Estimated by a model fitted to DFT

Calculations on La on Ga's site next to Ti on Ga's site in wurtzite GaN (P63mc) with ML-predicted HSE06 (remark: shallow levels aren't counted) yield a (+1/0) thermodynamic transition level above the valence band edge of 2.93 eV.